The numbers that follow are not calculations or measurements: all are machine-learned estimates of what the specified method would give. Some random noise has been added.

Property: binding energy (cost of moving the two defects far apart, all species neutral); system: Mn at a site normally held by Zr paired with In substituting for Zr at nearest-neighbour distance in ZrO2; ML-HSE06 value: 0.80 eV.
Density functional theory with ML-HSE06 puts the defect-pair binding energy for polar orthorhombic HfO2 containing substitutional vanadium on the Hf site and one P atom in place of a host O atom as nearest neighbours (remark: all defects neutral) at about 5.0 eV.
The ML-HSE06 pair stabilization energy (energy saved by combining two neutral defects into a neutral complex) for fluorite CaF2 containing the V_Ca defect and substitutional C on the F site as nearest neighbours is 5.2 eV.
For the nearest-neighbour configuration of Cr at an interstitial site and the Be_Zn substitutional defect in wurtzite ZnO, the ML-HSE06 neutral binding energy (referenced to the two isolated neutral defects, positive if pairing is favoured) is 0.84 eV.
The ML-HSE06 value of the pair binding strength (energy by which the neutral pair lies below its separate neutral constituents) for the 1NN complex of interstitial Ru with one Hf atom in an interstitial position in rutile SnO2 is about -0.52 eV.
[ML-HSE06] The pair binding energy for the first-neighbour pair formed by F at an interstitial site and the Hf interstitial in quartz-type GeO2 (remark: all defects neutral) is about 4.81 eV.
With exchange and correlation described by ML-HSE06, the binding energy for the nearest-neighbour pair of the P-on-Zn substitution and S at a site normally held by O in wurtzite ZnO (remark: all defects neutral) is -0.7 eV.
For the Cd-on-Zr substitution and an extra Hf atom between lattice sites in adjacent positions in the ZrO2 (P21/c) lattice, ML-HSE06 gives the neutral-pair binding energy (positive when the pair is more stable than its separate neutral parts) as about 6.8 eV.
According to ML-HSE06, the binding energy for the Si-on-S substitution with one C atom in an interstitial position as its nearest neighbour in zinc-blende ZnS (remark: all defects neutral) equals 3.1 eV.
In this work, the binding energy (neutral pair relative to its separate neutral parts, positive if bound) for a vacancy on the Ga sublattice and vanadium occupying one Ga site on neighbouring sites in β-Ga2O3 at the ML-HSE06 level is 5.18 eV.
